Approximate values from a learned model for known or invented materials (not calculations)

[ML-r2SCAN] Cd1 O6 Sr2 U1 (space group P2₁/c): B0 = 115 GPa
[ML-r2SCAN+rVV10] Pnma YScO3(100) on I4/mcm Ta2B(001) (remark: this method failed a lab check): work of interfacial separation = 2.65 J/m2
[ML-r2SCAN] amorphous C60P19H12Fe9 at 2.899 g/cm³ (remark: a learned potential made the glass): zero-frequency dielectric constant = 14.0
[ML-r2SCAN] B2 O9 Y4 (001) surface (space group P2₁/c): r²SCAN adsorption energy of OH = 0.83 eV
[ML-PBEsol + SOC] Hf2 Se1 (space group P6₃/mmc): resistivity ρ at 300 K = 57 micro-ohm cm
[ML-r2SCAN+D4] Bi2 Mg1 Se4 (0001) surface (space group R-3m): ionisation energy = 6.03 eV
[ML-r2SCAN+rVV10] cubic cesium lead chloride (110)/cubic germanium(111) interface (remark: this method failed a lab check): work of interfacial separation = 0.71 J/m2
[ML-r2SCAN+rVV10] La₀.₄₄Sr₀.₃Zr₀.₂₆O₁.₄₈ glass (remark: a learned potential made the glass): ρ = 5.47 g/cm3
[ML-r2SCAN+rVV10] Mg2 Sc2 Te5 (space group C2/c): estimated band gap Eg = 0.90 eV
[ML-r2SCAN] Nb2 Sb2 Si1 (space group P4/mbm): plasma frequency = 2.69 eV
[ML-r2SCAN+rVV10] Ac2SiAt2 (space group R-3m): electron band mass = 0.42 m₀
[ML-r2SCAN] Bi1 Pt2 Sb1 Y2 (space group Pm): formation energy per atom = -1.26 eV atom⁻¹
[ML-r2SCAN+rVV10] Ag₀.₁₄Te₀.₂₂Se₀.₆₄ glass (remark: a learned potential made the glass): ρ = 5.51 g/cm3
[ML-HSE06] amorphous Si43La35Y22 oxide (remark: a learned potential made the glass): estimated band gap (tail states included) = 5.65 eV
[ML-r2SCAN] IrTa on amorphous SiO2 (remark: a learned potential made the glass): unrelaxed work of separation = 1.84 J/m2
[ML-HSE06] DyZrNS2 (space group C2/m): electronic part of the relative permittivity (εel) = 7.10